| formula | method | Schottky barrier height for electrons [eV] |
|---|---|---|
| Be(0001) in contact with LiF(110) | ML-r2SCAN+rVV10 with HSE06 band edges | 6.07 |
| CuPd(110) in contact with InTaO4(010) | ML-r2SCAN+rVV10 with HSE06 band edges | 2.20 |
| Re(0001) in contact with BaSO4(100) | ML-r2SCAN+rVV10 with HSE06 band edges | 3.21 |
| Be(0001) on ZnF2(110) (rutile structure) | ML-r2SCAN+rVV10 with HSE06 band edges | 1.43 |